Machine-learning estimates, not calculations

At the surrogate r2SCAN+rVV10 level, half-Heusler LiAlSi(100) covered by fcc Ag(100) (remark: this method failed a lab check: work of separation) shows a work of separation (WoS) of 2 J/m².
At the surrogate r2SCAN+rVV10 level, monoclinic CaGa4O7(100) covered by monoclinic Al2O3(100) shows a work of separation (WoS) of 1.6 J/m².
According to surrogate r2SCAN+rVV10, tetragonal CuInS2(101) covered by hexagonal Mo2GaC(0001) (remark: this method failed a lab check: work of separation) has a work of separation (WoS) of 2.9 J/m².
According to surrogate r2SCAN+rVV10, D03 LaMg3(110) covered by cubic LuRh2(110) has a work of separation (WoS) of 3.3 J/m².
According to surrogate r2SCAN+rVV10, Fm-3m Rh2P(110) on Cmcm TiSi2(021) has a work of separation (WoS) of 3 J/m².
According to surrogate r2SCAN+rVV10, tetragonal V5Si3(100) covered by tetragonal Nb4N5(001) has a work of separation (WoS) of 3.4 J/m².
According to surrogate r2SCAN+rVV10, the Zn(0001)/BaO-terminated BaTiO3(001) interface (remark: this method failed a lab check: a work of adhesion's change between two substrates) has an interfacial cleavage energy of 0.6 J/m².
According to surrogate r2SCAN+rVV10, tetragonal InGaSb2(100) [zincblende (110)] covered by tetragonal CdZnTe2(001) [zincblende (100)] has a work of separation (WoS) of 0.5 J/m².